ML-r2SCAN with HSE06 band edges predicts that a H interstitial (H_i) in BiVO4 (bismuth orthovanadate) (P2/c, monoclinic) (remark: further charges may be stable) has a transition level ε(+/0) measured from the VBM of 2.0 eV.

ML-r2SCAN meta-GGA predicts that Ge4Hf2Ti3 (Pnma, orthorhombic) has a formation energy of -0.8 eV per atom.